Approximate values from a learned model for materials that may not exist (not simulated directly).

ML-HSE06 predicts that rhombohedral CdSnS₂ in #166 has a predicted lowest direct bandgap of 1.2 eV. ML-r2SCAN gives tetragonal SrRuIrB₂ in #119 a reflectivity at 550 nm of 35 %. ML-r2SCAN predicts that triclinic V₂Cr₂Fe₃Co₈Cu₃ in #1 has a reflectivity at 650 nm of 62 %. ML-r²SCAN+U+rVV10 gives KCrS3 in C2/c a predicted lowest direct bandgap of 1.0 eV. ML-r2SCAN gives Fe6NiGa2 in P-6m2 a bulk/shear modulus ratio of 2.6. ML-r2SCAN gives tetragonal Pu₂Rh₂In in #127 an interband imaginary permittivity ε″ at 0.75 eV of 61. ML-r2SCAN predicts that a (110)-oriented surface of tetragonal ThMoO₄ in #141 (from the bulk band edges) has an EA of 3.5 eV. ML-r²SCAN+U predicts that NbV2O6 in P21212 has an energy of the next same-spin conduction band above the lowest conduction band of 0.0 eV. ML-r²SCAN+rVV10 predicts that amorphous Si15S8Te73Se4 (remark: a learned potential made the glass) has a mean coordination number of 2. ML-r2SCAN predicts that orthorhombic Ca₂Au₃Sb in #69 has an interband imaginary permittivity ε″ at 3 eV of 9. ML-r²SCAN + spin-orbit coupling gives C2H4Cl2O2 in P21/c a spin-splitting energy ΔE (CB) of 0 meV. ML-r2SCAN predicts that monoclinic Y₅Mg₆RhAu₃ in #12 has a reflectivity at 450 nm of 52 %.